Estimates, from a fitted model

Each compound, then its ML-estimated mean atomic volume [Å³]
YInZn₂: 20.3
HfSe₆Cl₆ (space group Pbcm): 28.5
TlPrH₂S₂O₉: 13.09
CaBe2Si2O7: 10.26
ZnS₃Cl₃O₂: 23.3
K₂SrH₄: 20.3
K₆SnBr₂₀Pd₃: 30.9
Nb2Ga2CuBi2O12: 12.69
GeBaSe: 30.3
SrH2P2O5: 12.95
LaGe₀.₉Co₀.₁: 26.7
Ba₃P₂MoO₉: 15.46
Mg₀.₆₆Cu₀.₃₄Ti₂O₅: 11.04
Sm₂BO₄F: 12.59
RbGdHgSe3: 29.6
Cs2V4Cu3O12F4: 14.88
ZnBaTeCl₂O₃: 20.8
Ba₁₇Sm₁₆Zn₈Pt₄O₅₇: 15.10
Ca2LaAsW2O12: 13.10
CeSmHg₄: 24.6
MgCdS2O6 (space group Pnma): 13.58
YbLuO₃: 13.30
MgB₂HfO₆: 9.77
V2Ge5Rh5 (space group Cmcm): 14.64